* SbSe2Tl [R-3m], T = 300 K: ML-r2SCAN+rVV10 lattice thermal conductivity (c) 0.8 W/(m K)
* BaMgTe2 [R-3m], at 300 K: ML-r2SCAN+rVV10 lattice thermal conductivity (c) 1.7 W/(m K)
* NaRhS2 [R-3m], at 300 K: ML-DFT (r2SCAN) lattice thermal conductivity (c) 3.5 W/(m K)
* SrAlZnGaSi2S9 [P-1], at 300 K: ML-DFT (r2SCAN) lattice thermal conductivity (c) 0.9 W/(m K)
* BiSbF8 [P21/m], at 300 K: ML-DFT (r2SCAN) lattice thermal conductivity (c) 0.8 W/(m K)
* PdCa2S3 (palladium calcium sulfide) [P-3m1], T = 300 K: ML-DFT (r2SCAN) lattice thermal conductivity (c) 2.3 W/(m K)
* ordered MgSe0.2S0.8 [C2/m], T = 300 K: ML-DFT (r2SCAN) lattice thermal conductivity (c) 6 W/(m K)
* LaMg3P3 (lanthanum magnesium phosphide) [R-3], T = 300 K: ML-r2SCAN+rVV10 lattice thermal conductivity (c) 5 W/(m K)
* Be3OSSe2Zn [Cc], T = 300 K: ML-DFT (r2SCAN) lattice thermal conductivity (c) 20 W/(m K)
* BaYCuO4 (barium yttrium copper oxide) [I4mm], T = 300 K: ML-DFT (r2SCAN) lattice thermal conductivity (c) 2.4 W/(m K)
* N7P3Sb2 [C2/c], T = 300 K: ML-DFT (r2SCAN) lattice thermal conductivity (c) 7 W/(m K)
* I4ORb6 [R-3c], T = 300 K: ML-r2SCAN+rVV10 lattice thermal conductivity (c) 0.4 W/(m K)